Li4CoGeO6 (No. 5) / ML-r2SCAN+U shifted to the HSE06 gap / refractive index along the c axis at 589 nm: 2.2
C3H18N3K3O9S3 (R-3) / ML-r2SCAN+rVV10 shifted to the HSE06 gap / refractive index along the c axis at 589 nm: 1.7
Ag2MgCd2S4 (No. 12) / ML-r2SCAN+rVV10 shifted to the HSE06 gap / refractive index along the c axis at 589 nm: 2.8
Rb4SiAu8S8 (No. 59) / ML-r2SCAN shifted to the HSE06 gap / refractive index along the c axis at 589 nm: 2.5
LaNd3Fe4O12 (No. 107) / ML-r2SCAN shifted to the HSE06 gap / refractive index along the c axis at 589 nm: 2.3
MgZnHfO4 (Imma) / ML-r2SCAN shifted to the HSE06 gap / refractive index along the c axis at 589 nm: 1.9
Sr3InP3 (No. 64) / ML-r2SCAN+rVV10 shifted to the HSE06 gap / refractive index along the c axis at 589 nm: 3.3
AsCrF6 (No. 166) / ML-r2SCAN shifted to the HSE06 gap / refractive index along the c axis at 589 nm: 1.6
cesium tetrabromocadmate (No. 62) / ML-r2SCAN+rVV10 shifted to the HSE06 gap / refractive index along the c axis at 589 nm: 1.8
Y3BS6 (Cmc21) / ML-r2SCAN shifted to the HSE06 gap / refractive index along the c axis at 589 nm: 2.6
Hf10Te2Se3N10 (No. 24) / ML-r2SCAN shifted to the HSE06 gap / refractive index along the c axis at 589 nm: 2.9
Sr2GeTe4 (No. 40) / ML-r2SCAN+rVV10 shifted to the HSE06 gap / refractive index along the c axis at 589 nm: 3.3
SnFe2F6 (Cmcm) / ML-r2SCAN shifted to the HSE06 gap / refractive index along the c axis at 589 nm: 1.7
MgFePtO4(OH) (P212121) / ML-r2SCAN shifted to the HSE06 gap / refractive index along the c axis at 589 nm: 2.4
Al2Ni2SnBi2PbO12 (P-1) / ML-r2SCAN+U shifted to the HSE06 gap / refractive index along the c axis at 589 nm: 2.2
Cs2OsBr2F4 (No. 69) / ML-r2SCAN+rVV10 shifted to the HSE06 gap / refractive index along the c axis at 589 nm: 1.8
PbCrO(BO3) (No. 62) / ML-r2SCAN shifted to the HSE06 gap + SOC / refractive index along the c axis at 589 nm: 2.2
CaLaAgSe2S (No. 63) / ML-r2SCAN+rVV10 shifted to the HSE06 gap / refractive index along the c axis at 589 nm: 2.8
Sc(NH3)(NH2)F2 (P21/c) / ML-r2SCAN+rVV10 shifted to the HSE06 gap / refractive index along the c axis at 589 nm: 1.6
K3PuO4(OH)2 (No. 43) / ML-r2SCAN shifted to the HSE06 gap / refractive index along the c axis at 589 nm: 1.8
Ca6CrMo2W3O18 (No. 14) / ML-r2SCAN+U shifted to the HSE06 gap / refractive index along the c axis at 589 nm: 2.6
HBi3O4F2 (Amm2) / ML-r2SCAN+rVV10 shifted to the HSE06 gap / refractive index along the c axis at 589 nm: 2.2
CsAsP2O8 (P-3) / ML-r2SCAN shifted to the HSE06 gap / refractive index along the c axis at 589 nm: 1.7
TlIrGa2S4 (No. 82) / ML-r2SCAN shifted to the HSE06 gap / refractive index along the c axis at 589 nm: 3.2
NaZnO (No. 71) / ML-r2SCAN+rVV10 shifted to the HSE06 gap / refractive index along the c axis at 589 nm: 2.1
PbFCl-type gadolinium oxychloride / ML-r2SCAN+rVV10 shifted to the HSE06 gap / refractive index along the c axis at 589 nm: 2.0
K3Sn2PS7 (No. 62) / ML-r2SCAN+rVV10 shifted to the HSE06 gap / refractive index along the c axis at 589 nm: 2.4
copper(II) tantalate (No. 14) / ML-r2SCAN+U shifted to the HSE06 gap / refractive index along the c axis at 589 nm: 2.2
BaTi2O5 (Cmce) / ML-r2SCAN shifted to the HSE06 gap / refractive index along the c axis at 589 nm: 2.2
Ce2Ti5Cu2O16 (No. 186) / ML-r2SCAN shifted to the HSE06 gap / refractive index along the c axis at 589 nm: 2.4
Ta2MoO6 (P42/mnm) / ML-r2SCAN+U shifted to the HSE06 gap / refractive index along the c axis at 589 nm: 2.8
Ba3Si2O7 (No. 42) / ML-r2SCAN shifted to the HSE06 gap / refractive index along the c axis at 589 nm: 1.7